Machine-learning estimates, not calculations

formula & space group & system & theory & remark & result \\
\hline
GeO2 & P3121 & C substituting O and migrating via a O vacancy in the +2 charge state, α-quartz & ML-predicted r2SCAN & - & migration energy 2.85 eV \\
monoclinic HfO2 & - & Al_Hf substitution paired with Mn on the Hf site & ML-HSE06 & shallow levels aren't counted & depth of the -3/-4 level below the CBM 0.51 eV \\
cassiterite (SnO2) & - & complex of an interstitial Na atom and the C-on-O substitution at nearest-neighbour separation & ML-estimated HSE06 & - & binding energy (positive if they attract) (C_O(+6) + Na_i(+1) → C_O–Na_i(+7)) -1.7 eV \\
ZrO2 & P42/nmc & diffusing Pt interstitials with charge +2, tetragonal & ML-r2SCAN & - & migration barrier 2.26 eV \\
HfZrO4 & Pc & interstitially diffusing Ta in the +1 charge state, ordered ferroelectric & ML-HSE06 & - & rate-limiting migration barrier 2.1 eV \\
zinc-blende AlAs & - & 1NN complex of a single F atom replacing As with In at a site normally held by Al & surrogate HSE06 & - & binding energy of the 0 complex 0.75 eV \\
MgO & Fm-3m & Se_O-O_i pair & ML-predicted HSE06 & shallow levels aren't counted & transition level above valence band (0/-2) 4.51 eV \\
NiSi & Pnma & C(Ni) diffusing via V(Ni), orthorhombic & surrogate r2SCAN & - & migration barrier 2.19 eV \\